AlMgON (space group Pca21) | ML-r²SCAN | mean electron effective mass 0.34 m_e
copper phosphide Cu2P7 (space group C2/m), Ti_{P} | an ML model of the study of a defect (r²SCAN, against HSE06's band edges) (remark: further charges may be stable) | defect's formation energy in mid-gap, under the growth that favours it 2.47 eV
Si2Sb3Se90S5 glass (at.%) | ML-HSE06 (remark: a learned potential made the glass) | predicted gap without tail states 2.16 eV
Y8SbAs3Te4 (space group R-3m) | ML-r²SCAN+rVV10 | formation energy -1.71 eV/atom
Sc2Pm2Ba2K2S9 (space group P212121) | ML-r²SCAN | hole mass 1.42 m_e
La4Au3Zn intermetallic (space group Pmm2), (100) slab | ML-RPBE | adsorption energy of H by RPBE -0.53 eV
Ba2In3Sn intermetallic (space group Pmm2) | ML-r²SCAN | predicted band gap 0.00 eV
Gd5CoSb2 (space group Pnma) | ML-r²SCAN+rVV10 | shear modulus 33.5 GPa